The following values are all machine-learning estimates of the named functional's results, rather than calculations or measurements. Some random noise has been added.

Estimated incremental interstitial binding energy for interstitial niobium attached to a vacancy with one S on neighbouring lattice sites in diamond cubic Si (Fd-3m) (remark: all defects neutral) (ML-estimated HSE): 3.1 eV.
Next is one manganese atom in an interstitial position added to a complex of one vacancy and four Be on adjoining lattice sites in diamond-cubic Ge (Fd-3m), where ML-estimated HSE puts the sequential binding energy (energy with which the preformed neutral cluster holds one further neutral interstitial) at 1.8 eV.
[ML-estimated HSE] The interstitial trapping energy for an interstitial boron atom trapped by the dopant-decorated vacancy In3V in Si (remark: all defects neutral) is about 3.4 eV.
The ML-estimated HSE functional places the interstitial detachment energy (cost of moving the added interstitial far from the cluster, all species neutral) for a dopant-vacancy complex of composition Sb2V in silicon after capturing an extra copper atom between lattice sites at 3.2 eV.
The ML-estimated HSE prediction for the binding energy E_b for neutral defects (positive if bound) of Li on Si's site next to Ru on Si's site in zinc-blende SiGe (F-43m, an ordered alloy) is about 0.6 eV.
For the BeS3V complex in Si (remark: all defects neutral), we find the ML-estimated HSE total binding energy to be 9.93 eV.
